Machine-learning estimates, not calculations

With ML-predicted HSE06, we obtain for the O monovacancy adjacent to the Mo-on-Zr substitution in monoclinic ZrO2 in P21/c a binding energy (positive if they attract) (Fermi level at the conduction band's bottom) of 1.23 eV.
Calculations on the +1 state of Lu interstitial in Si (diamond-cubic) with surrogate HSE06 yield a migration barrier of 1.72 eV.
Calculations on Ba on Hf's site next to interstitial Ni in monoclinic HfO2 with estimated HSE06 (remark: shallow levels aren't counted) yield a +2/+1 thermodynamic level (from VBM) of 0.88 eV.
With ML-predicted r2SCAN, we obtain for Sn_Zn bound to a nearest-neighbour Zn vacancy [-2] in wurtzite ZnO a migration enthalpy of 1.41 eV.